Estimated by a model fitted to DFT

| crystal | symmetry | system | theory | result |
|---|---|---|---|---|
| wurtzite ZnO | - | interstitially diffusing Co in charge state 0 | ML-predicted r2SCAN | migration energy 0.44 eV |
| diamond | - | vacancy-assisted Y on C sites (with V_C) in the +3 charge state | surrogate r2SCAN | kinetic barrier to long-range diffusion 8.59 eV |
| silicon | - | 0 state of Au atom at an interstitial site | ML-predicted HSE06 | migration barrier 0.28 eV |
| SiC | - | F_Si-V_Si pair in charge state +1, 3C | surrogate HSE06 | rate-limiting migration barrier 7.32 eV |
| SiGe | F-43m | migration of the vanadium interstitial, ordered zinc-blende, singly positive | estimated r²SCAN | migration barrier 1.07 eV |
| ZrSiO4 | I41/amd | C migration by the vacancy mechanism, zircon-type, on O's site, paired with a vacancy of O, charge 0 | estimated HSE06 | migration barrier 2.25 eV |
| HfO2 | P21/c | Mn_int in the +4 charge state, monoclinic | ML-estimated r2SCAN | migration energy 2.64 eV |
| GaN | - | Br_N-V_N pair carrying total charge +1, wurtzite | surrogate r2SCAN | migration energy 4.33 eV |
| zinc-blende GaAs | - | 0 state of diffusing W interstitials | ML-r2SCAN | long-range migration barrier 1.19 eV |
| ZrO2 | P42/nmc | interstitial sodium diffusion, tetragonal, charge +1 | surrogate r2SCAN | migration barrier 2.03 eV |
| InP | - | vacancy-assisted C on In sites (with V_In) with charge -2, zinc-blende | ML-predicted r2SCAN | migration barrier 3.1 eV |
| wurtzite BeO | - | -2 state of vacancy-assisted Ge on Be sites (with V_Be) | ML-estimated r2SCAN | rate-limiting migration barrier 2.24 eV |
| GeO2 | - | Pd(i) in the +1 charge state, α-quartz | surrogate r2SCAN | kinetic barrier to long-range diffusion 0.49 eV |
| cubic BN | - | mobile interstitial Y with charge +3 | estimated r2SCAN | migration enthalpy 2.57 eV |
| SiO2 | - | interstitially diffusing Cu in charge state +2, α-quartz | ML-estimated HSE06 | rate-limiting migration barrier 0.12 eV |
| AlN | P63mc | interstitial S in charge state +2, wurtzite | ML-r2SCAN | migration barrier 1.72 eV |
| Y2O3 | Ia-3 | W migration by the interstitial mechanism, bixbyite, charge 0 | ML-HSE06 | kinetic barrier to long-range diffusion 1.94 eV |
| NiSi | Pnma | vacancy-mediated Sc diffusion, orthorhombic, on Si's site, paired with a vacancy of Si | ML-predicted r2SCAN | migration barrier 1.89 eV |
| orthorhombic Si2N2O | - | interstitial B atoms in the +1 charge state | ML-estimated r2SCAN | rate-limiting migration barrier 1.6 eV |
| anatase TiO2 | - | interstitial Ni atoms, q = +1 | surrogate r2SCAN | rate-limiting migration barrier 0.59 eV |
| θ-Al2O3 | - | -4 state of the Ag_Al-V_Al pair | surrogate HSE06 | energy barrier for diffusion (excluding formation) 2.48 eV |
| SnO | - | diffusing Ge interstitials [-2], tetragonal | ML-estimated r2SCAN | migration enthalpy 0.97 eV |
| InGaAs2 | P-4m2 | Fe migration by the interstitial mechanism, ordered zinc-blende, charge 0 | ML-estimated r2SCAN | kinetic barrier to long-range diffusion 0.34 eV |
| TaN | P-6m2 | K_Ta-V_Ta pair, WC-type | ML-predicted r2SCAN | diffusion barrier 3.99 eV |
| YOF | - | +4 state of Si on interstitial sites, rhombohedral | ML-HSE06 | migration enthalpy 2.1 eV |